Machine-learning estimates, not calculations

According to ML-r²SCAN+rVV10, a film of Ti (0001) on V<sub>3</sub>Sb (100) has a work of separation of 4.38 J/m².
At the ML-r²SCAN+rVV10 level, a film of Mg (10-11) on Sr<sub>2</sub>Ge (001) (remark: this method failed a lab check: work of separation) shows a work of separation of 0.93 J/m².
At the ML-r²SCAN+rVV10 level, a film of TbVO<sub>4</sub> (110) on LuVO<sub>4</sub> (110) shows a work of separation of 1.41 J/m².
At the ML-r²SCAN+rVV10 level, Pmmn Cu3Sn(100) on P63/mmc Ta2GaC(0001) shows a work of separation of 3.75 J/m².